Machine-learning estimates for known or invented materials (not first-principles results).

Ba2CaCo6F18 in Pnnm by ML-r2SCAN shifted to the HSE06 gap → long-wavelength refractive index 1.54
Mn4Nb3Al4Co in I41/amd by ML-r²SCAN → magnitude of the spin polarization at the Fermi level 1 %
tetragonal Fe3Al2O2N in I-4m2 by ML-r2SCAN+U → magnetisation μ0M 0.23 T
tetragonal Ti4O5N2 in I4cm by ML-r²SCAN → maximum longitudinal piezoelectric voltage coefficient 7 mV m/N
tetragonal La2PbHO in I-4m2 by ML-r2SCAN+rVV10 → calculated density 7.7 g cm⁻³
orthorhombic YZr4ScGe2 in Fmmm by ML-r²SCAN → average interband dielectric loss factor ε″ over the 800–2500 nm band 40
B1 TbTe(100) on top of hexagonal AlN(10-10) by ML-r2SCAN+rVV10 → shortest nearest-neighbor distance across the interface 2.3 angstrom
orthorhombic AuCaTe5 in Cmcm by ML-r2SCAN+rVV10 → interband contribution to ε2 at 1.5 eV 13
Sc3HfAs4 in P-6m2 by ML-r²SCAN → interband contribution to ε2 at 0.5 eV 12
Fe2BiGa in P21/m by ML-r²SCAN → longitudinal elastic wave velocity (vl) 3.4 km s⁻¹
cubic MgZrRuSn in F-43m by ML-r²SCAN → energy separation to the next conduction band 0.5 eV
orthorhombic TbCe7Ni7Sn4Pd in Immm by ML-r²SCAN → N(EF) including spin-orbit coupling 1.2 per eV per atom